Surrogate-model predictions for materials that may not exist

ML-r2SCAN+U run on Sn3P2WO12 (P-3m1, No. 164) finished: predicted energy band gap = 2.18 eV
ML-DFT-r2SCAN run on Cr2P3 (C2/m) finished: predicted energy band gap = 0.00 eV